Estimates for ideal, clean interfaces

We ran estimated r²SCAN+rVV10 on Fm-3m Co(110) on Fm-3m Ca(110) and found that its work of separation is 2.68 J/m².